Surrogate-model predictions

With ML-predicted r2SCAN+rVV10, we obtain for CdAs2O6(10-12) [P-31m] with a NbAs(001) [I41md] overlayer (remark: this method failed a lab check: work of separation) an ideal work of separation (W_sep) of 3.27 J/m2.

Calculations on Imm2 Cu2GeTe3(010) on P63/mmc Pt2Si3(0001) with ML-predicted r2SCAN+rVV10 yield an ideal work of separation (W_sep) of 1.2 J/m2.

Calculations on P4/mmm MnGa(001) on P6/mmm TiB2(10-12) with ML-predicted r2SCAN+rVV10 yield an ideal work of separation (W_sep) of 4.61 J/m2.

Calculations on Zr2Ni(211) [I4/mcm] with a CrB(111) [Cmcm] overlayer with ML-predicted r2SCAN+rVV10 yield an ideal work of separation (W_sep) of 4.47 J/m2.

Calculations on SrMg(110) [Pm-3m] with a HfB12(110) [Fm-3m] overlayer with ML-predicted r2SCAN+rVV10 yield an ideal work of separation (W_sep) of 2.91 J/m2.

Calculations on MgGeN2(100) [Pna21] with a Pd(111) [Fm-3m] overlayer with ML-predicted r2SCAN+rVV10 (remark: this method failed a lab check: work of separation) yield an ideal work of separation (W_sep) of 2.44 J/m2.

Calculations on Mo(110) [Im-3m] with a Be(10-11) [P63/mmc] overlayer with ML-predicted r2SCAN+rVV10 yield an ideal work of separation (W_sep) of 4.67 J/m2.

Calculations on R-3 MgPSe3(0001) on Pbcn AlTaO4(001) with ML-predicted r2SCAN+rVV10 yield an ideal work of separation (W_sep) of 0.26 J/m2.